Predictions of a model fitted to DFT for possibly hypothetical materials (not calculations)

Crystal & Symmetry & Method & Result \\
\hline
C$_2$H$_4$N$_6$O$_4$ & P$\bar{1}$ & ML-r2SCAN+rVV10 & effective mass of holes 8.1 m_0 \\
K2Si5BiPdS14 & P21/m & ML-r2SCAN & effective mass of holes 5.4 m_0 \\
C$_{15}$H$_{15}$ClO & P2$_1$ & ML-r2SCAN+rVV10 & effective mass of holes 8.9 m_0 \\
sodium technetium fluoride (Na$_2$TcF$_6$) & P4$_2$/mnm & ML-r2SCAN & effective mass of holes 23.0 m_0 \\
barium lutetium cobalt oxide (BaLuCo$_4$O$_7$) & Pna2$_1$ & ML-r2SCAN+U & effective mass of holes 11.0 m_0 \\
LiLa$_3$TeSe$_3$S & Cc & ML-r2SCAN+rVV10 & effective mass of holes 0.78 m_0 \\
sodium magnesium bismuth arsenide (Na$_2$Mg$_2$BiAs) & P4mm & ML-r2SCAN+rVV10 & effective mass of holes 0.45 m_0 \\
ZnSbAsO$_6$ & P$\bar{3}$1c & ML-r2SCAN & effective mass of holes 3.6 m_0 \\
Sr24W8O43 & P-43m & ML-r2SCAN & effective mass of holes 7.5 m_0 \\
calcium aluminum oxide (Ca$_3$Al$_2$O$_6$) & I4/mmm & ML-r2SCAN+rVV10, averaged at 300 K & average effective mass of holes 1.08 m_0 \\
MgCd$_2$SBr$_2$O & I4/mmm & ML-r2SCAN+rVV10 & effective mass of holes 1.37 m_0 \\
calcium iridium fluoride (CaIrF$_6$) & R$\bar{3}$ & ML-r2SCAN & effective mass of holes 16.8 m_0 \\
potassium zirconium fluoride (K$_5$Zr$_2$F$_{13}$) & C2/m & ML-r2SCAN & effective mass of holes 30.2 m_0 \\
Bi$_2$O$_2$(SeO$_3$) & P1 & ML-r2SCAN & effective mass of holes 2.24 m_0 \\
Na$_3$Sb$_2$Ir$_3$S$_2$Cl$_{14}$ & P2 & ML-r2SCAN+rVV10 & effective mass of holes 5.1 m_0 \\
Ra$_6$Te$_5$Se & C2/m & ML-r2SCAN+rVV10 & effective mass of holes 0.87 m_0 \\
K$_2$LiBAs$_2$ & Cmce & ML-r2SCAN+rVV10 & effective mass of holes 1.00 m_0 \\
CsSO$_2$F & Pnma & ML-r2SCAN & effective mass of holes 9.3 m_0 \\
palladium selenide (PdSe$_2$) & P2$_1$/c & ML-r2SCAN & effective mass of holes 0.81 m_0 \\
barium uranium vanadium oxide (Ba$_3$U$_2$VO$_9$) & P$\bar{3}$m1 & ML-r2SCAN+U & effective mass of holes 6.4 m_0 \\
LiVO$_2$(OH)$_2$ & C2/c & ML-r2SCAN+rVV10 & effective mass of holes 6.2 m_0 \\
Rb$_2$SiI$_6$ & P2$_1$/m & ML-r2SCAN+rVV10 & effective mass of holes 1.16 m_0 \\
C7H8MnN4O3 & P-1 & ML-r2SCAN+rVV10 & effective mass of holes 14.5 m_0 \\
Cs2Au2Sn & Fdd2 & ML-r2SCAN & effective mass of holes 1.13 m_0 \\